# Machine-learning estimates for real and hypothetical materials (not calculations)

| compound | symmetry | theory | absorptive part ε<sub>2</sub> of the complex permittivity for 633 nm light |
|---|---|---|---|
| monoclinic ScAgSb<sub>4</sub>Au | C2/m, monoclinic | ML-r²SCAN | 24 |
| orthorhombic Hf<sub>4</sub>Zn<sub>2</sub>GaIr | Cmcm, orthorhombic | ML-r²SCAN | 22 |
| monoclinic ScMg<sub>3</sub>Ir | C2/m, monoclinic | ML-r²SCAN | 16 |
| orthorhombic Y<sub>2</sub>PtAuIn<sub>4</sub> | Amm2, orthorhombic | ML-r²SCAN | 24 |
| hexagonal MoRh<sub>6</sub>Ni<sub>2</sub> | P-62m, hexagonal | ML-r²SCAN | 41 |
| tetragonal Cu<sub>4</sub>NiZn<sub>8</sub> | I4/mmm, tetragonal | ML-r²SCAN | 21 |
| Zr4InZnC2 | P-6m2 | ML-r²SCAN | 12 |
| Y22Ga28AgGe29 | Pmmn | ML-r²SCAN | 25 |